Estimated by a model fitted to DFT

Within ML-r2SCAN+rVV10, CoSn2(110) [I4/mcm] on a Fe3Al(111) [Fm-3m] substrate is found to have a work of separation of 3.5 J/m^2.
Within ML-r2SCAN+rVV10, P63/mmc C(0001) on I-42d AgAlTe2(101) (remark: this method failed a lab check: work of separation) is found to have a work of separation of 0.2 J/m^2.
RuO2(100) [P4_2/mnm] on a SnO2(110) [P4_2/mnm] substrate was studied in ML-r2SCAN+rVV10 (remark: this method failed a lab check: work of separation), where its work of separation equals 1.1 J/m^2.
Ir2Si(010) [Pnma] on a Tm(0001) [P6_3/mmc] substrate was studied in ML-r2SCAN+rVV10, where its work of separation equals 4.7 J/m^2.
P63/mcm Ta5N6(10-10) on Pm-3m HfRu(100) was studied in ML-r2SCAN+rVV10, where its work of separation equals 4.4 J/m^2.
Fm-3m K2Se(111) on P63mc GaN(10-10) was studied in ML-r2SCAN+rVV10, where its work of separation equals 0.7 J/m^2.
Within ML-r2SCAN+rVV10, ZrB2(11-20) [P6/mmm] on a HoTl(110) [Pm-3m] substrate is found to have a work of separation of 2.9 J/m^2.
Within ML-r2SCAN+rVV10, P-3m1 Ba5Nb4O15(0001) on P-3m1 MgBe2N2(0001) is found to have a work of separation of 0.9 J/m^2.
Cu3TaTe4(110) [P-43m] on a BaZnF4(010) [Cmc2_1] substrate was studied in ML-r2SCAN+rVV10, where its work of separation equals 0.4 J/m^2.
TbZn(110) [Pm-3m] on a Nb5N6(10-10) [P6_3/mcm] substrate was studied in ML-r2SCAN+rVV10, where its work of separation equals 3.5 J/m^2.
Fdd2 Sr3As4(110) on Pa-3 PtAs2(100) was studied in ML-r2SCAN+rVV10, where its work of separation equals 1.3 J/m^2.
Ta2Se(001) [P4/nmm] on a Hf2S(10-12) [P6_3/mmc] substrate was studied in ML-r2SCAN+rVV10, where its work of separation equals 1.9 J/m^2.
Within ML-r2SCAN+rVV10, Ru2Si(010) [Pnma] on an Al(111) [Fm-3m] substrate is found to have a work of separation of 3.9 J/m^2.
Within ML-r2SCAN+rVV10, Pd(100) [Fm-3m] on a CuAl(10-1) [C2/m] substrate is found to have a work of separation of 4.5 J/m^2.
P42/mnm MnF2(110) on Fm-3m Na2Se(110) was studied in ML-r2SCAN+rVV10, where its work of separation equals 0.9 J/m^2.
Within ML-r2SCAN+rVV10, MnIr(110) [P4/mmm] on a ZnS(110) [F-43m] substrate (remark: this method failed a lab check: work of separation) is found to have a work of separation of 1.8 J/m^2.
SrIn2O4(100) [Pnma] on an AgScO2(0001) [R-3m] substrate was studied in ML-r2SCAN+rVV10, where its work of separation equals 2.1 J/m^2.
Bi2O2Se(112) [I4/mmm] on a RbSmO2(10-11) [R-3m] substrate was studied in ML-r2SCAN+rVV10, where its work of separation equals 0.9 J/m^2.
Ga(111) [Cmce] on a ZrN(100) [Fm-3m] substrate was studied in ML-r2SCAN+rVV10, where its work of separation equals 1.6 J/m^2.
Ni2Si(001) [Pnma] on a SrSb2O6(10-11) [P-31m] substrate was studied in ML-r2SCAN+rVV10 (remark: this method failed a lab check: work of separation), where its work of separation equals 2.3 J/m^2.
Within ML-r2SCAN+rVV10, Bi2Se3(0001) [R-3m] on an Ag2BaS2(0001) [P-3m1] substrate is found to have a work of separation of 0.6 J/m^2.
Within ML-r2SCAN+rVV10, Co2MnSi(111) [Fm-3m] on an YGe(111) [Cmcm] substrate is found to have a work of separation of 3.2 J/m^2.
Within ML-r2SCAN+rVV10, InGaP2(112) [P-4m2] [zincblende (110)] on a Si3Ge(112) [P-4m2] [diamond structure (110)] substrate is found to have a work of separation of 2.6 J/m^2.
C(100) [Fd-3m] on a ZnGeAs2(100) [I-42d] substrate was studied in ML-r2SCAN+rVV10, where its work of separation equals 2.9 J/m^2.